Neural-network predictions (not simulated directly)

With ML-r2SCAN+rVV10 shifted to the HSE06 gap, we obtain for ZnCs2GeS4 (I-42m) a birefringence at long wavelengths of 0.12.
Calculations on GaSc2HfSbO9 (Amm2) with ML-r2SCAN+rVV10 yield an electron density of states mass of 0.5 m_e.
With ML-DFT-r2SCAN, we obtain for SrAg2SnSe4 (P3121) a bulk over shear modulus of 2.9.
With ML-DFT-HSE06, we obtain for ZnCuO2 (I41/amd) a largest atomic moment of 0.7 μB.